Estimated by a model fitted to DFT

wurtzite AlN in P63mc, Ta_Al-H_i pair / ML-HSE06 / binding energy (positive if they attract) (Ta_Al(+2) + H_i(+1) → Ta_Al–H_i(+3)) -0.96 eV
α-GaN, C_N-Ti_Ga pair / estimated HSE06 / binding energy of the complex formed via C_N(0) + Ti_Ga(+1) → C_N–Ti_Ga(+1) 0.07 eV
zinc-blende GaP in F-43m, Al on Ga's site next to Sr on Ga's site / ML-predicted HSE06 / binding energy associated with Al_Ga(0) + Sr_Ga(+1) → Al_Ga–Sr_Ga(+1) 0.15 eV
zinc-blende BN, F_N-Be_i complex / ML-estimated HSE06 / defect-pair binding energy for F_N(+2) + Be_i(+2) → F_N–Be_i(+4) -2.82 eV
CuAu-type InGaAs2, first-neighbour pair formed by a single Al atom replacing In and a single Se atom replacing As, an ordered alloy / estimated HSE06 / defect-pair binding energy for Al_In(0) + Se_As(+1) → Al_In–Se_As(+1) -0.1 eV
orthorhombic Si2N2O, nearest-neighbour pair of a single Te atom replacing O and the Be_i defect / surrogate HSE06 / binding energy associated with Te_O(-2) + Be_i(0) → Te_O–Be_i(-2) 1.16 eV
zinc-blende SiGe in F-43m, B_Ge-P_Si pair, an ordered alloy / surrogate HSE06 / Fermi-level-dependent binding energy at the conduction band's bottom 0.23 eV
baddeleyite-type hafnium dioxide, S incorporated on the O sublattice paired with a vanadium interstitial / ML-estimated DFT-HSE06 / E$_{bind}$ (Fermi level at the host's own trapped hole's level, energy cost of separating the pair) -4.39 eV